# ML estimates for real and hypothetical materials (not calculations)

* orthorhombic BaMgGa4O8(110) surface (#44): an ML model of the study of adsorption in HSE06+D4 (starting from r²SCAN's structures) HSE06+D4 adsorption energy of fluorine 0.21 eV
* TiAl(101) on a BeO(10−10) substrate: ML-r²SCAN+rVV10 with HSE06 band edges Ec − EF at the interface 4.84 eV
* monoclinic CdScF5 (#15): ML-r2SCAN bulk modulus B 91 GPa
* tetragonal V2RhN6 (#99): ML-r²SCAN+rVV10 ΔEf -0.29 eV per atom
* amorphous ZrO2 covered by largely disordered Ba3Mn, interfacial oxygen 2 nm⁻²: ML-r2SCAN (remark: a learned potential made the glass) unrelaxed interfacial separation energy per unit area 3.34 J m-2
* AlAs0.3125P0.6875/In0.125Al0.6875Ga0.1875As0.6875Sb0.3125 on GaAs(110): ML-HSE06 + SOC (remark: this method failed a lab check) ΔEv (AlAs0.3125P0.6875 relative to In0.125Al0.6875Ga0.1875As0.6875Sb0.3125) -1.06 eV
* α-elemental chromium, W at infinite dilution: ML-r2SCAN solution energy referenced to the solute's elemental chemical potential 0.78 eV
* amorphous As23S57Se20: ML-r²SCAN+D3 (remark: a learned potential made the glass) formation energy 0.02 eV per atom
* monoclinic Sr9H9Ge5O3 (#9): ML-r²SCAN+rVV10 predicted Eg 0.30 eV
* rhombohedral KNa2ScI6 (#146), vacant iodine site: ML-DD-RSH-CAM (remark: further charges may be stable) (+/0) donor level above the valence band 3.55 eV
* orthorhombic CuGaSeS (#24): ML-HSE06 high-frequency dielectric constant 7.02
* triclinic CaAl2Te4 (#1): ML-r2SCAN static dielectric constant ε0 12.4
* hexagonal AuNi(11-24) surface (#194): ML-RPBE surface energy per unit area 0.91 J m-2
* a-Si0.58Al0.42O0.413N0.918: ML-r²SCAN with HSE06's shift (remark: a learned potential made the glass; this method failed a lab check) predicted Tauc optical gap 4.78 eV
* BeZnGe2Sb2As2 (P1), at 300 K: ML-r2SCAN κL (isotopically pure) 20.5 W/m·K
* orthorhombic Ti4NbN5 (#71): ML-PBEsol electrical resistivity at 300 K 24.1 micro-ohm cm
* junction between Ga0.9375Al0.0625As and Al0.0625Ga0.9375As0.625Sb0.375, coherently strained to (001)-oriented GaAs: ML-HSE06 + SOC (remark: this method failed a lab check) ΔEc (Al0.0625Ga0.9375As0.625Sb0.375 relative to Al0.0625Ga0.9375As) 0.13 eV
* Ni(111) on a BaF2(110) substrate: ML-r²SCAN+rVV10 (remark: this method failed a lab check) work of separation (WoS) 0.48 J m-2
* GdZr6NbO16 (P21/m): ML-r2SCAN conduction-band effective mass 4.6 m0
* monoclinic Cu4H2N3O4Rb (#14): ML-r²SCAN+rVV10 (remark: without LO-TO splitting) highest-frequency Γ mode without LO–TO splitting 3405 1/cm
* P4/nmm WO3(001) on F-43m CdTe(100): ML-r²SCAN+rVV10 (remark: this method failed a lab check) work of interfacial separation 0.39 J m-2
* tetragonal ThMgGe2(118) surface (#141): ML-r2SCAN surface energy per unit area 1.03 J m-2
* GaAsO3 (R-3), at 300 K: ML-r²SCAN+rVV10 κL (isotopically pure) 19.4 W/m·K
* Si(111) covered by TiTe, with Te segregation: ML-r²SCAN with HSE06 band edges (remark: this method failed a lab check) Ec − EF at the interface 0.21 eV